Properties predicted by machine learning for possibly hypothetical materials (not simulated directly)

crystal  space group  system  method  remark  result
RuZn3/O-terminated diamond(111)  -  -  ML-r2SCAN with HSE06 band edges  this method failed a lab check  electron barrier 4.09 eV
PrO(NO3)  #54  (101)-oriented surface  ML-r2SCAN  -  surface energy 0.41 J/m2